Properties predicted by machine learning for materials that may not exist (not first-principles results).

ML-DFT (r2SCAN) gives monoclinic Ca<sub>2</sub>ScZrAs<sub>4</sub> (P2/m) a DOS at the Fermi level of 0.290 per eV per atom.